Estimated by a model fitted to DFT

[ML-estimated HSE06] germanium, N_Ge-Zn_Ge complex: neutral complex dissociation energy = 1.72 eV
[ML-estimated HSE06] cuprite Cu2O, nearest-neighbor pair of a V_O vacancy and Nb in place of one Cu atom: binding energy of the neutral pair = 0.23 eV
[ML-estimated HSE06] 2H-MoS2 (P63/mmc), Cu interstitial with P substituting for S as its nearest neighbour: association energy for P_S(-1) + Cu_i(+1) → P_S–Cu_i(0) = 0.82 eV
[estimated HSE06] monoclinic HfO2, Hf vacancy next to a Cu atom at an interstitial site: complex binding energy for total charge -1 = 4.41 eV